ML-r²SCAN with HSE06 band edges predicts that Hf_Si in BaSiN₂ (space group I4̄2d, no. 122) (remark: further charges may be stable) has an E(1+/0) - E_VBM of 0.30 eV.
ML-DFT (r2SCAN) gives TaAl₁₁La₆O₂₈ (space group C2, no. 5) an average electron effective mass of 2.37 m0.